Task: estimate the ML-r2SCAN with HSE06 band edges result for Al on Si's site in Ag2ZnSiS4 (Pmn21) (in the growth that favours it most) (remark: further charges may be stable).
Answer: defect formation energy E^f for a mid-gap Fermi level -0.09 eV

Task: estimate the ML-r2SCAN+rVV10 result for the 1L InSe/HfTe2 interface.
Answer: unrelaxed work of separation W_sep 0.26 J m⁻²

Task: estimate the ML-r²SCAN result for TiLaSbO6 (P-31c).
Answer: estimated energy band gap 3.57 eV

Q: What does ML-r²SCAN give for Al2ZnMn2B2 (R-3)?
A: The compression modulus is 124 GPa.

Q: What does ML-HSE06 with spin–orbit coupling give for ZnO/In0.125Al0.875N on GaN(0001) (remark: this method failed a lab check)?
A: The valence-band offset (ZnO minus In0.125Al0.875N) is 0.52 eV.

Task: estimate the ML-HSE06 on a learned potential's paths result for diffusion of interstitial lithium in Mo3LiKO10 (Pnma) (ion charge: 1, path: the easiest).
Answer: migration energy 0.51 eV

Task: estimate the ML-r2SCAN+rVV10 with HSE06 band edges result for Si2N2O(100) on a BaSrTi2O6(100) [perovskite (110)] substrate.
Answer: valence-band offset (Si2N2O minus BaSrTi2O6) 0.22 eV

Q: What does ML-r2SCAN+U, with HSE06's ε∞ give for Ni8Cr14Nb2O55 (Pa-3)?
A: The ε(0) is 8.2.

Q: What does ML-r2SCAN+rVV10 with HSE06 band edges give for P on Al's site in Al2AsP (P-4m2) (remark: further charges may be stable)?
A: The (+1/0) thermodynamic transition level above the valence band edge is 1.35 eV.

Q: What does ML-r2SCAN with hybrid band edges give for the Ta0.7Hf0.3O2.35/4H-SiC heterojunction (remark: a learned potential made the glass; this method failed a lab check)?
A: The conduction-band offset (Ta0.7Hf0.3O2.35 minus 4H-SiC) is 0.45 eV.

Task: estimate the ML-r²SCAN result for PdRhSb4 (P21/c).
Answer: intraband plasma frequency 3.17 eV

Q: What does ML-r2SCAN+U give for Mn2K2Cs3F9 (C2/m)?
A: The compression modulus is 39.2 GPa.